Q: What does ML-RPBE give for the (11-2) surface of Ba2Au3CoTl2Ca2 [Pm]?
A: The RPBE ΔE_ads(*O) is -1.07 eV.

Q: What does an ML model of the study of adsorption in HSE06 (starting from r²SCAN's structures) give for a (100)-oriented AgCa2Cu2 surface [Immm, No. 71]?
A: The chlorine adsorption energy calculated with the HSE06 hybrid functional is -2.81 eV.